Estimates for ideal, clean interfaces

Calculations on SrF2(111) [Fm-3m] on top of Ag2BaSnS4(100) [I222] with ML-estimated r2SCAN+rVV10 yield a work of separation of 0.42 J/m^2.
With ML-estimated r2SCAN+rVV10, we obtain for C2/m Zn2V2O7(110) on R-3m Sr2NBr(0001) a work of separation of 0.33 J/m^2.
Calculations on P6/mmm SrPd5(0001) on R-3 CrBr3(0001) with ML-estimated r2SCAN+rVV10 (remark: this method failed a lab check: work of separation) yield a work of separation of 0.75 J/m^2.
With ML-estimated r2SCAN+rVV10, we obtain for P4/mmm MnPd(001) on R-3m CdCl2(0001) (remark: this method failed a lab check: work of separation) a work of separation of 0.75 J/m^2.
Calculations on Al(001) on top of quartz-type SiO2(0001) with ML-estimated r2SCAN+rVV10 (remark: this method failed a lab check: a work of adhesion's change between two substrates) yield a work of separation of 0.19 J/m^2.
With ML-estimated r2SCAN+rVV10, we obtain for FeNi3(111) [Pm-3m] on top of WC(11-20) [P-6m2] a work of separation of 4.29 J/m^2.
Calculations on HfRu(110) [Pm-3m] on top of Au(111) [Fm-3m] with ML-estimated r2SCAN+rVV10 yield a work of separation of 3.43 J/m^2.
With ML-estimated r2SCAN+rVV10, we obtain for C2/c Cu6Sn5(100) on Cmc21 BaZnF4(010) (remark: this method failed a lab check: work of separation) a work of separation of 0.38 J/m^2.
Calculations on I-42d ZnGeAs2(110) on P63/mmc BN(0001) with ML-estimated r2SCAN+rVV10 yield a work of separation of 0.27 J/m^2.
Calculations on Mg(10-11) [P63/mmc] on top of Hf(10-11) [P63/mmc] with ML-estimated r2SCAN+rVV10 yield a work of separation of 2.8 J/m^2.
With ML-estimated r2SCAN+rVV10, we obtain for Rh2P(100) [Fm-3m] on top of Si3Ge(110) [P-4m2] [diamond structure (100)] (remark: this method failed a lab check: work of separation) a work of separation of 4.31 J/m^2.
With ML-estimated r2SCAN+rVV10, we obtain for NbSe2(0001) [P63/mmc] on top of PaAs(100) [Fm-3m] a work of separation of 1.64 J/m^2.
With ML-estimated r2SCAN+rVV10, we obtain for Ho(10-11) [P63/mmc] on top of NbB2(0001) [P6/mmm] a work of separation of 4.26 J/m^2.
With ML-estimated r2SCAN+rVV10, we obtain for W(110) [Im-3m] on top of ScB12(110) [Fm-3m] a work of separation of 4.76 J/m^2.
With ML-estimated r2SCAN+rVV10, we obtain for CdAs2(100) [I4122] on top of BaMg2Sb2(0001) [P-3m1] a work of separation of 0.83 J/m^2.
With ML-estimated r2SCAN+rVV10, we obtain for P63/mmc Be(0001) on I4/mmm Pr2O2Te(101) (remark: this method failed a lab check: work of separation) a work of separation of 0.85 J/m^2.
Calculations on TaNi3(010) [Pmmn] on top of Sb2Te(0001) [P-3m1] with ML-estimated r2SCAN+rVV10 yield a work of separation of 2.69 J/m^2.
Calculations on Pd(100) [Fm-3m] on top of In(101) [I4/mmm] with ML-estimated r2SCAN+rVV10 yield a work of separation of 3.55 J/m^2.
Calculations on Na(111) [Im-3m] on top of TiN(100) [Fm-3m] with ML-estimated r2SCAN+rVV10 yield a work of separation of 0.51 J/m^2.
Calculations on Fm-3m Al(100) on Pnnm PtGe2(110) with ML-estimated r2SCAN+rVV10 yield a work of separation of 1.63 J/m^2.
With ML-estimated r2SCAN+rVV10, we obtain for KHoS2(0001) [R-3m] on top of K2PtCl6(111) [Fm-3m] a work of separation of 0.43 J/m^2.
Calculations on LiZn(111) [Fd-3m] on top of TaB(010) [Cmcm] with ML-estimated r2SCAN+rVV10 yield a work of separation of 2.91 J/m^2.
With ML-estimated r2SCAN+rVV10, we obtain for P-4m2 InGaSb2(112) [zincblende (110)] on P-4m2 HgCdTe2(100) [zincblende (110)] a work of separation of 0.89 J/m^2.
Calculations on P4/mmm Ba2Nb5O9(001) on Im-3m Cr(100) with ML-estimated r2SCAN+rVV10 yield a work of separation of 3.01 J/m^2.